Estimated by a model fitted to DFT

According to surrogate r²SCAN+rVV10, cubic InSb(110) with a cubic NbC(100) overlayer (remark: this method failed a lab check: work of separation) has a W<sub>sep</sub> of 0.75 J m-2. At the surrogate r²SCAN+rVV10 level, monoclinic SrNb<sub>2</sub>O<sub>6</sub>(010) with a cubic MgPd(110) overlayer (remark: this method failed a lab check: work of separation) shows a W<sub>sep</sub> of 1.11 J m-2. At the surrogate r²SCAN+rVV10 level, tetragonal Zr<sub>9</sub>S<sub>2</sub>(001) with a cubic V<sub>3</sub>Ge(100) overlayer shows a W<sub>sep</sub> of 3.84 J m-2. According to surrogate r²SCAN+rVV10, monoclinic LuNbO<sub>4</sub>(110) with a cubic ScPt(110) overlayer (remark: this method failed a lab check: work of separation) has a W<sub>sep</sub> of 1.84 J m-2. According to surrogate r²SCAN+rVV10, P3121 Te(10-10) on P-31m BaSb2O6(11-20) has a W<sub>sep</sub> of 0.39 J m-2. At the surrogate r²SCAN+rVV10 level, hexagonal Sr(10-10) with a bcc Li(100) overlayer shows a W<sub>sep</sub> of 0.77 J m-2. According to surrogate r²SCAN+rVV10, P6/mmm YbSi2(10-11) on I4/mmm In(110) has a W<sub>sep</sub> of 1.03 J m-2. At the surrogate r²SCAN+rVV10 level, cubic InAs(110) with a tetragonal AgGaSe<sub>2</sub>(101) overlayer shows a W<sub>sep</sub> of 0.6 J m-2. At the surrogate r²SCAN+rVV10 level, cuprite Cu<sub>2</sub>O(111) with a cubic Xe(100) overlayer shows a W<sub>sep</sub> of 0.25 J m-2. According to surrogate r²SCAN+rVV10, R-3m PdCoO2(01-12) on I4/mmm WSi2(101) has a W<sub>sep</sub> of 2.52 J m-2. According to surrogate r²SCAN+rVV10, Cmcm ZrTe5(021) on Pmmn Ag3Sn(100) has a W<sub>sep</sub> of 0.65 J m-2. According to surrogate r²SCAN+rVV10, rhombohedral Ni<sub>3</sub>C(01-12) with an orthorhombic Mo<sub>2</sub>C(010) overlayer has a W<sub>sep</sub> of 5.36 J m-2. At the surrogate r²SCAN+rVV10 level, the Be(0001)–Nb<sub>2</sub>C(0001) (anti-CdI2 type) interface (remark: this method has passed no lab check, and failed one on pairs that react) shows a W<sub>sep</sub> of 4.5 J m-2. According to surrogate r²SCAN+rVV10, trigonal CdAs<sub>2</sub>O<sub>6</sub>(10-11) with a fcc Ag(111) overlayer (remark: this method failed a lab check: work of separation) has a W<sub>sep</sub> of 0.84 J m-2. At the surrogate r²SCAN+rVV10 level, rhombohedral Ge<sub>4</sub>As<sub>2</sub>Te<sub>7</sub>(0001) with a hexagonal ScB<sub>2</sub>(0001) overlayer (remark: this method failed a lab check: work of separation) shows a W<sub>sep</sub> of 2.04 J m-2. At the surrogate r²SCAN+rVV10 level, Cmcm HfSi2(010) on P63/mmc C(0001) shows a W<sub>sep</sub> of 0.63 J m-2.